Approximate values: calculated results with some random noise added.

We consider substitutional Bi on Ge or Si sites at the Ge/Si0.25Ge0.75(001) interface (2D concentration of 1.59×10¹⁴ atoms per cm²) (remark: the alloy is an ordered stand-in), for which the approximate HSE06 dopant energy in bulk Ge relative to bulk Si0.25Ge0.75 is 0.05 eV.
Modelling substitutional Au adjacent to substitutional Te in elemental silicon (Si) with approximate r²SCAN, one finds that the (1+/0) thermodynamic transition level above the valence band edge is about 0.91 eV.
For O-vacancy-assisted migration of O-site F in wurtzite beryllia (charge state +1) (remark: At the highest saddle the closed shell isn't the lowest electronic state), approximate HSE06 gives the highest transition-state energy among solute hops as about 4.7 eV.
The entry for an Al-for-Si substitution adjacent to a Si-on-Hf antisite defect in zircon-type hafnium orthosilicate (remark: Al_Si–Si_Hf can rearrange into a lower defect) records the approximate r²SCAN (1−/2−) thermodynamic transition level above the valence band edge as 5.0 eV.
The approximate r²SCAN value of the highest transition-state energy among solute hops for O-vacancy-assisted migration of O-site S in tetragonal stannous oxide (charge state +2) is about 0.15 eV.
Property: metastable (3+/2+) thermodynamic transition level above the valence band edge; system: a C-for-P substitution adjacent to an In vacancy in indium(III) phosphide (InP) (remark: C_P–v_In(+3) can rearrange into a lower defect; C_P–v_In can rearrange into a lower defect); approximate r²SCAN value: about -0.3 eV.
In the approximate HSE06+SOC description of the interface of Al0.4375Ga0.5625P with In0.25Al0.3125Ga0.4375P, strained to Al0.4375Ga0.5625P (001), the conduction band discontinuity ΔE_c (positive if higher in In0.25Al0.3125Ga0.4375P) is about 0.05 eV.
Next is a F-for-O substitution adjacent to a Ga vacancy in beta-gallia, where approximate HSE06 puts the (1+/0) thermodynamic transition level above the valence band edge at 1.17 eV.
At the approximate r2SCAN with HSE06 band edges level, the Φ_Bp for the amorphous HfO2/crystalline Al3Mo interface, with 4.5 O/nm² at the interface (remark: a learned potential made the glass; doubtful) is 4.2 eV.
